Machine-learning estimates, not calculations

compound	symmetry	case	method	remark	result
4H-SiC	-	defect pair of a vanadium-for-Si substitution and a Be-for-Si substitution	estimated HSE06 hybrid DFT	-	binding energy (positive if they attract) (Fermi level at mid-gap) 0.7 eV
zinc-blende GaAs	F-43m	As on Ga's site next to In on Ga's site	ML-estimated HSE06 hybrid DFT	-	binding energy (positive if they attract) (As_Ga(+2) + In_Ga(0) → As_Ga–In_Ga(+2)) 0.01 eV
quartz (SiO2)	P3_221	Be–F defect pair (Be_i–F_O)	estimated HSE06 hybrid DFT	-	binding energy (positive if they attract) (F_O(+1) + Be_i(0) → F_O–Be_i(+1)) 3.44 eV
rutile SnO2	-	Sb–C defect pair (SbSn–CO)	ML-predicted HSE06 hybrid DFT	-	binding energy (positive if they attract) (C_O(+4) + Sb_Sn(+1) → C_O–Sb_Sn(+5)) -0.86 eV
monoclinic HfO2	P2_1/c	K–Nb defect pair (K_i–Nb_Hf)	ML-estimated HSE06 hybrid DFT	shallow levels aren't counted	transition level above valence band (+1/0) 4.18 eV
monoclinic Ga2O3	-	As–As defect pair (AsO–AsGa)	estimated HSE06 hybrid DFT	-	binding energy (positive if they attract) (As_Ga(0) + As_O(-1) → As_Ga–As_O(-1)) 0.89 eV
cuprite Cu2O	-	H–S defect pair (H_i–S_O)	ML-predicted HSE06 hybrid DFT	-	binding energy (positive if they attract) (Fermi level at mid-gap) -0.06 eV
rutile GeO2	P4_2/mnm	H–Mo defect pair (H_i–Mo_Ge)	ML-estimated HSE06 hybrid DFT	-	binding energy (positive if they attract) (Fermi level at mid-gap) -0.61 eV
2H-MoS2	P6_3/mmc	Li–Be defect pair (Li_i–Be_Mo)	surrogate HSE06 hybrid DFT	-	binding energy (positive if they attract) (Be_Mo(-2) + Li_i(+1) → Be_Mo–Li_i(-1)) 1.26 eV
zinc-blende GaP	-	Cu–vacancy defect pair (Cu_i–Vac_Ga)	ML-predicted HSE06 hybrid DFT	shallow levels aren't counted	transition level above valence band (0/-1) 0.41 eV
B1 MgO	-	defect pair of a vanadium interstitial defect and a Lu-for-Mg substitution	ML-predicted HSE06 hybrid DFT	shallow levels aren't counted	transition level above valence band (+2/+1) 4.86 eV
TaC	Fm-3m	Pt migration by the vacancy mechanism, rock-salt, on C's site, paired with a vacancy of C	surrogate r2SCAN meta-GGA	-	migration barrier 3.95 eV
hafnon (HfSiO4)	-	defect pair of a vanadium interstitial defect and a La-for-Hf substitution	estimated HSE06 hybrid DFT	-	binding energy (positive if they attract) (La_Hf(-1) + vanadium_i(0) → La_Hf–vanadium_i(-1)) 0.41 eV
tetragonal SnO	-	diffusion of interstitial Br, singly negative	ML-HSE06 hybrid DFT	-	migration barrier 0.51 eV
zinc-blende InP	F-43m	La–Ag defect pair (LaIn–AgIn)	surrogate HSE06 hybrid DFT	-	binding energy (positive if they attract) (Ag_In(0) + La_In(0) → Ag_In–La_In(0)) 0.16 eV
hexagonal La2O3	-	K–C defect pair (KLa–CLa)	estimated HSE06 hybrid DFT	-	binding energy (positive if they attract) (C_La(-5) + K_La(-2) → C_La–K_La(-7)) -0.86 eV
zinc-blende Si0.5Ge0.5	F-43m	O–Se defect pair (O_i–Se_Si), long-range-ordered alloy	ML-predicted HSE06 hybrid DFT	-	binding energy (positive if they attract) (Fermi level at the valence band's top) 0.17 eV
InGaZnO4	P2/m	Na–Al defect pair (NaGa–AlZn), long-range-ordered alloy	surrogate HSE06 hybrid DFT	-	binding energy (positive if they attract) (Al_Zn(+1) + Na_Ga(-2) → Al_Zn–Na_Ga(-1)) 0.85 eV
monoclinic ZrO2	P2_1/c	Cr–Ti defect pair (Cr_i–Ti_Zr)	ML-predicted HSE06 hybrid DFT	shallow levels aren't counted	transition level above valence band (+3/+2) 1.87 eV
CaF2	Fm-3m	Mn–Si defect pair (Mn_i–Si_F)	ML-estimated HSE06 hybrid DFT	-	binding energy (positive if they attract) (Si_F(+3) + Mn_i(+2) → Si_F–Mn_i(+5)) -0.82 eV
β-Si3N4	P63/m	Li on Si's site next to Na on Si's site	ML-predicted HSE06 hybrid DFT	-	binding energy (positive if they attract) (between neutral defects) 2.56 eV
alpha-Al2O3	-	S–Li defect pair (SO–LiAl)	estimated HSE06 hybrid DFT	-	binding energy (positive if they attract) (Fermi level at the valence band's top) 4.79 eV
tetragonal SrTiO3	-	diffusion of interstitial Ge, doubly positive	ML-estimated r2SCAN meta-GGA	-	migration barrier 1.02 eV
wurtzite ZnO	P6_3mc	vacancy–Se defect pair (VZn–SeO)	surrogate HSE06 hybrid DFT	-	binding energy (positive if they attract) (Se_O(0) + v_Zn(-2) → Se_O–v_Zn(-2)) 1.01 eV